# Learned estimates of DFT results for materials that may not exist (not simulated directly)

Y5ScGe4 (space group P4/mmm) by ML-DFT (r2SCAN) → plasma energy ħω_p 2.35 eV
YPd5Ge (space group P4/mmm) by ML-DFT (r2SCAN) → plasma energy ħω_p 4.07 eV
Co3Ni4Rh9 (space group Pmmn) by ML-DFT (r2SCAN) → plasma energy ħω_p 4.29 eV
Au5La6 (space group C2/m) by ML-DFT (r2SCAN) → plasma energy ħω_p 2.61 eV